{"compound": "hexagonal AgGe2AsSe6", "space_group": "P-6m2", "method": "ML-r2SCAN+rVV10", "bulk modulus [GPa]": 34}
{"compound": "tetragonal LaYGa2O6", "space_group": "I41", "method": "ML-r²SCAN", "bulk modulus [GPa]": 177}
{"compound": "orthorhombic La4Zn2Se7S", "space_group": "Amm2", "method": "ML-r2SCAN+rVV10", "bulk modulus [GPa]": 64}
{"compound": "tetragonal Ta2PtGa8", "space_group": "P4/mmm", "method": "ML-r²SCAN", "bulk modulus [GPa]": 125}